| compound | space group | case | functional | remark | result |
|---|---|---|---|---|---|
| monoclinic K₂HSeS | P2₁ | - | ML-r²SCAN and r²SCAN+rVV10 | - | static k value 5.6 |
| hexagonal barium aluminum oxide BaAl₁₂O₁₉ | P6₃mc | - | ML-r²SCANh | - | ΔE_f -3.3 eV per atom |
| monoclinic KSbSe₂ | C2/c | neutral vacant antimony site, Sb-rich | ML-r²SCAN+rVV10 | - | energy of formation 2.1 eV |
| In0.8125Ga0.1875As/In0.625Al0.25Ga0.125Sb on In0.75Al0.25As(001) | - | - | ML-HSE06 + spin-orbit coupling | this method failed a lab check | valence band discontinuity ΔE_v (positive if higher in the first layer) -0.8 eV |
| Ca2LaMg5 | I4/mmm | (001) surface | ML-DFT-r2SCAN | - | sulfur adsorption energy calculated with the r²SCAN functional -3.4 eV |
| triclinic Al₄Si₁₃O₃₂(001) slab | P1 | - | ML-DFT-r2SCAN | - | valence band maximum below the vacuum level 7.3 eV |
| amorphous B82K18 oxide | - | - | ML-DFT-r2SCAN | a learned potential made the glass | low-frequency dielectric constant 5.0 |
| hexagonal yttrium zinc germanide Y₂Zn₃Ge | P6̄ | - | ML-DFT-r2SCAN | - | ΔE_f -0.6 eV per atom |